Machine-learning estimates, not calculations

Cd(0001) on WSi₂(110) | surrogate r²SCAN+rVV10 (remark: this method has passed no lab check, and failed one on pairs that react) | interfacial work of separation: 1.5 J m-2
hexagonal C(0001) on cubic Cu(100) | surrogate r²SCAN+rVV10 | interfacial work of separation: 0.5 J m-2
cubic PdAs₂(110) on orthorhombic PdP₂O₆(010) | surrogate r²SCAN+rVV10 (remark: this method failed a lab check: work of separation) | interfacial work of separation: 0.6 J m-2
orthorhombic Mo₂C(010) on orthorhombic Pb₂OClF(001) | surrogate r²SCAN+rVV10 (remark: this method failed a lab check: work of separation) | interfacial work of separation: 1.5 J m-2
cubic TbZn(100) on cubic CsPbBr₃(110) | surrogate r²SCAN+rVV10 (remark: this method failed a lab check: work of separation) | interfacial work of separation: 1.6 J m-2
orthorhombic PtSi(101) on monoclinic Cu₂GeSe₃(010) | surrogate r²SCAN+rVV10 (remark: this method failed a lab check: work of separation) | interfacial work of separation: 1.5 J m-2
cubic ScSb(100) on cubic Ti₂C(100) | surrogate r²SCAN+rVV10 | interfacial work of separation: 2.4 J m-2
monoclinic GdNbO₄(010) on rhombohedral Al₂O₃(112̄3) | surrogate r²SCAN+rVV10 | interfacial work of separation: 1.4 J m-2
Pm-3m MgPd(100) on Pm-3m ZrRu(110) | surrogate r²SCAN+rVV10 | interfacial work of separation: 3.6 J m-2
rhombohedral MoB₂(101̄4) on trigonal Mg₃Sb₂(0001) | surrogate r²SCAN+rVV10 (remark: this method failed a lab check: work of separation) | interfacial work of separation: 1.6 J m-2
cubic NdCd(110) on cubic GeTe(100) | surrogate r²SCAN+rVV10 (remark: this method failed a lab check: work of separation) | interfacial work of separation: 1.6 J m-2
orthorhombic Pd₃S(001) on cubic NaF(100) | surrogate r²SCAN+rVV10 (remark: this method failed a lab check: work of separation) | interfacial work of separation: 0.5 J m-2
cubic InP(110) on rhombohedral NaHoS₂(101̄4) | surrogate r²SCAN+rVV10 | interfacial work of separation: 0.5 J m-2
rhombohedral CuCrO₂(11̄02) on tetragonal AgAlS₂(101) | surrogate r²SCAN+rVV10 | interfacial work of separation: 1.4 J m-2
hexagonal Ru(0001) on cubic HoMg(100) | surrogate r²SCAN+rVV10 | interfacial work of separation: 3.6 J m-2
hexagonal TaS₂(0001) on tetragonal PdHg(110) | surrogate r²SCAN+rVV10 | interfacial work of separation: 1 J m-2
hexagonal Tm(101̄0) on cubic YIr₂(100) | surrogate r²SCAN+rVV10 | interfacial work of separation: 4.1 J m-2
P42/mnm IrO2(100) on P4/mmm CuAu(101) | surrogate r²SCAN+rVV10 | interfacial work of separation: 1.8 J m-2
orthorhombic Fe₃Al₂Si₄(010) on cubic SnF₃(110) | surrogate r²SCAN+rVV10 (remark: this method failed a lab check: work of separation) | interfacial work of separation: 2.1 J m-2
P63/mmc V2GaC(10-10) on P42/mnm SnO2(100) | surrogate r²SCAN+rVV10 (remark: this method failed a lab check: work of separation) | interfacial work of separation: 1.6 J m-2
CuAu(101) on Ta-ended Ta2N(10−11) (ε-Fe2N structure) | surrogate r²SCAN+rVV10 (remark: this method has passed no lab check, and failed one on pairs that react) | interfacial work of separation: 3.8 J m-2
monoclinic Ni₅Ge₃(100) on cubic NaCl(110) | surrogate r²SCAN+rVV10 (remark: this method failed a lab check: work of separation) | interfacial work of separation: 0.7 J m-2
cubic Co(111) on hexagonal YCu₅(112̄1) | surrogate r²SCAN+rVV10 | interfacial work of separation: 3.4 J m-2
cubic V₃Si(110) on orthorhombic Ag₂SeO₄(011) | surrogate r²SCAN+rVV10 (remark: this method failed a lab check: work of separation) | interfacial work of separation: 5.1 J m-2